Estimated by a model fitted to DFT

Compound & Method & Remark & Work of separation [J/m²] \\
\hline
P42/mnm Ti2N(110) on P-3m1 HfS2(0001) & ML-estimated r²SCAN+rVV10 & this method failed a lab check: work of separation & 2.41 \\